# Values estimated by a neural network for known or invented materials (not first-principles results)

Calculations on BaZr<sub>2</sub>As<sub>2</sub> in P4/mbm with ML-r²SCAN yield an estimated E<sub>gap</sub> of 0.00 eV.
Calculations on HfNb<sub>4</sub>Al<sub>4</sub>C<sub>7</sub> in P-1 with ML-PBEsol + SOC yield an electron-phonon resistivity at 300 K of 41.3 μΩ cm.
Calculations on the B1 KF(100)/trigonal SiO<sub>2</sub>(10-10) interface with ML-r2SCAN+rVV10 with HSE06 band edges yield a band offset VBM(KF) − VBM(SiO<sub>2</sub>) of -0.38 eV.
With ML-r2SCAN+U, we obtain for Ca2Pt3O8 in P1 a hole effective mass of 4.0 m₀.
Calculations on an a-Sm<sub>0.8</sub>P<sub>0.2</sub>O<sub>1.7</sub> gate dielectric on GaN with ML-r2SCAN with hybrid band edges (remark: a learned potential made the glass; this method failed a lab check; 4f levels left out) yield a conduction band discontinuity (Sm<sub>0.8</sub>P<sub>0.2</sub>O<sub>1.7</sub> relative to GaN) of 2.13 eV.
With ML-r2SCAN with HSE06 band edges, we obtain for a Si-on-Na substitution in NaAsTe<sub>2</sub> in C2/c (remark: further charges may be stable) an ε(+/0) − E<sub>v</sub> of 0.99 eV.
With ML-r2SCAN+rVV10, we obtain for a neutral Ba monovacancy in BaMn<sub>3</sub>Bi<sub>2</sub>O<sub>10</sub> in C2 (Ba-rich) a formation energy E<sub>f</sub> of 9.24 eV.
Calculations on ErCrF<sub>6</sub> in Fm-3m (at a temperature of 300 K) with ML-r2SCAN+U yield a phonon thermal conductivity of the isotopically pure crystal of 5.1 W/mK.
With ML-r²SCAN, we obtain for NaLiAlTlO<sub>4</sub> in P-1 a hole effective mass of 4.3 m₀.
Calculations on a film of cubic LaMg<sub>2</sub>(100) on monoclinic BiSe<sub>2</sub>(10-1) with ML-r2SCAN+rVV10 with HSE06 band edges (remark: this method failed a lab check) yield a Schottky barrier to the conduction band of 0.24 eV.
With ML-r²SCAN, we obtain for Na<sub>5</sub>NbTe<sub>3</sub>O<sub>12</sub> in C2/c a hole effective mass of 4.0 m₀.
Calculations on ZnO(10-10) contacted by Zr<sub>5</sub>Ge<sub>3</sub> with ML-r2SCAN with HSE06 band edges (remark: this method failed a lab check) yield a Schottky barrier to the conduction band of -0.20 eV.
With ML-r²SCAN, we obtain for ZnBa2O3 in I-4m2 (temperature: 300) a Tr(κ<sub>L</sub>)/3 of the isotopically pure material at room temperature (BTE, r2SCAN functional) of 2.45 W/mK.
With an ML model of a dielectric-dependent hybrid + SOC, we obtain for β-Al0.75In0.25GaO3/β-Al0.5Ga1.5O3 on β-In2O3(010) (remark: this method failed a lab check) a band offset CBM(β-Al<sub>0.5</sub>Ga<sub>1.5</sub>O<sub>3</sub>) − CBM(β-Al<sub>0.75</sub>In<sub>0.25</sub>GaO<sub>3</sub>) of -0.13 eV.
With ML-HSE06 + SOC, we obtain for the AlP<sub>0.9375</sub>As<sub>0.0625</sub>/In<sub>0.1875</sub>Al<sub>0.3125</sub>Ga<sub>0.5</sub>As interface on a (001) AlAs<sub>0.5</sub>P<sub>0.5</sub> substrate (remark: this method failed a lab check) a band offset VBM(AlAs<sub>0.0625</sub>P<sub>0.9375</sub>) − VBM(In<sub>0.1875</sub>Al<sub>0.3125</sub>Ga<sub>0.5</sub>As) of -0.97 eV.
Calculations on Cu<sub>2</sub>In<sub>3</sub>Nb<sub>2</sub>O<sub>12</sub> in C2 with ML-HSE06 yield a high-frequency dielectric constant of 5.80.
Calculations on manganese dissolved at low concentration in antimony in R-3m with ML-r2SCAN+rVV10 yield a solution enthalpy referenced to the pure solute element of 0.63 eV.
Calculations on a (10-10)-oriented surface of BaHg<sub>2</sub>As<sub>2</sub> in P-3m1 with ML-r2SCAN+rVV10 yield a surface energy γ of 0.61 J m-2.
With ML-r2SCAN+D4, we obtain for Cu<sub>2</sub>Zn in P-3m1 an estimated E<sub>gap</sub> of 0.00 eV.
With ML-r2SCAN+rVV10 with HSE06 band edges, we obtain for Fd-3m MgIn2S4(100) on I4/mmm Ca2ZnN2(001) a band offset VBM(MgIn<sub>2</sub>S<sub>4</sub>) − VBM(Ca<sub>2</sub>ZnN<sub>2</sub>) of -2.19 eV.
With ML-r²SCAN, we obtain for Ni4In7Al in P-3m1 an E<sub>f</sub> of -0.19 eV atom⁻¹.
With ML-r2SCAN with HSE06's shift, we obtain for amorphous Se<sub>66</sub>Sn<sub>21</sub>S<sub>13</sub> (remark: a learned potential made the glass; this method failed a lab check) an estimated Tauc optical gap of 1.32 eV.
Calculations on the AlP/Sn<sub>0.09375</sub>Si<sub>0.90625</sub> interface on a (001) Si<sub>0.71875</sub>Ge<sub>0.28125</sub> substrate with ML-HSE06 + SOC (remark: this method failed a lab check) yield a band offset CBM(Si<sub>0.90625</sub>Sn<sub>0.09375</sub>) − CBM(AlP) of 0.07 eV.
With ML-r²SCAN, we obtain for an amorphous SiO<sub>2</sub>/HfO<sub>2</sub> gate stack with BeO_x dipole layer (remark: a learned potential made the glass; this method failed a lab check; the HfO2 is largely crystalline) a threshold voltage shift of 0.054 V.